Estimates only: a machine-learned model predicted what each named method would give, and no value below is a calculation or measurement. Some random noise has been added.

For Al on Ge's site next to Ta on Ge's site in zinc-blende SiGe (F-43m, an ordered alloy), ML-HSE06 gives the pairing energy for neutral pair from neutral constituents (energy cost of separating the pair) as about 1.12 eV.
Q: What is the ML-r²SCAN+rVV10 relaxed work of separation for Bi(0001) on MoN-ended δ-MoN-structured MoN(112̄0) with C at 1.71 monolayer coverage trapped beneath the film (remark: this method has passed no lab check, and failed one on pairs that react)? A: 0.8 J m⁻².
Property: binding energy Eb (neutral pair from neutral constituents, > 0 is attractive); system: La on Ge's site next to interstitial Pt in diamond-cubic Ge (Fd-3m); ML-HSE06 value: 2.37 eV.
Within ML-r²SCAN+rVV10, the relaxed interfacial work of separation for the Cd(0001)/B-ended CuAl2-structured Mo₂B(001) boundary decorated with F at an areal density of 4.1 nm^-2 (remark: this method has passed no lab check, and failed one on pairs that react) comes to about 1.3 J m⁻².
If ML-HSE06 is used for a sulfur–calcium defect pair (S(Si)–Ca(Ge)) in zinc-blende SiGe (an ordered alloy), the resulting pair binding energy (isolated defects minus complex) for neutral pair from neutral constituents is about 2.98 eV.
